Surrogate-model predictions (not first-principles results).

According to ML-r2SCAN+rVV10, dilute-limit Sc incorporation in P (Cmce, No. 64) has an impurity solution energy relative to its pure element of -1.42 eV.
According to ML-r2SCAN, a dilute Mo solute in Cu (Fm-3m) has an impurity solution energy relative to its pure element of 2.04 eV.
According to ML-r2SCAN, dilute-limit Cu incorporation in Mn (I-43m, No. 217) has an impurity solution energy relative to its pure element of -0.11 eV.
At the ML-r2SCAN level, a dilute Zr solute in Pt (Fm-3m) shows an impurity solution energy relative to its pure element of -4.37 eV.
According to ML-r2SCAN, dilute-limit Ni incorporation in Ir (Fm-3m, No. 225) has an impurity solution energy relative to its pure element of 0.22 eV.
According to ML-r2SCAN+rVV10, dilute-limit Al incorporation in Sb (R-3m, No. 166) has an impurity solution energy relative to its pure element of 0.34 eV.
At the ML-r2SCAN+rVV10 level, dilute-limit Cu incorporation in Bi (R-3m, No. 166) shows an impurity solution energy relative to its pure element of 1.65 eV.
At the ML-r2SCAN level, a dilute In solute in Nb (Im-3m) shows an impurity solution energy relative to its pure element of -0.33 eV.
At the ML-r2SCAN level, dilute-limit Pd incorporation in fcc In shows an impurity solution energy relative to its pure element of -0.55 eV.
According to ML-r2SCAN, dilute-limit Cu incorporation in Eu (Im-3m, No. 229) has an impurity solution energy relative to its pure element of 0.66 eV.
According to ML-r2SCAN, dilute-limit Bi incorporation in Mo has an impurity solution energy relative to its pure element of 2.33 eV.
According to ML-r2SCAN, dilute-limit S incorporation in Rh (P63/mmc, No. 194) has an impurity solution energy relative to its pure element of 0.90 eV.